Estimated by a model fitted to DFT

With ML-estimated r2SCAN+rVV10, we obtain for Ia-3 Sc2O3(100) on Fm-3m CaO(100) an ideal work of separation of 1.27 J/m^2.
With ML-estimated r2SCAN+rVV10, we obtain for tetragonal InGaSb₂(001) [zincblende (100)]/hexagonal PrBr₃(112̄0) an ideal work of separation of 0.19 J/m^2.
Calculations on Fe2P-type Pd₂Si(101̄0)/cubic Nb₃Pt(111) with ML-estimated r2SCAN+rVV10 yield an ideal work of separation of 4.33 J/m^2.
Calculations on P-3m1 Co2AlSi2(01-11) on I4mm BaSrTi2O6(100) [perovskite (110)] with ML-estimated r2SCAN+rVV10 (remark: this method failed a lab check: work of separation) yield an ideal work of separation of 1.34 J/m^2.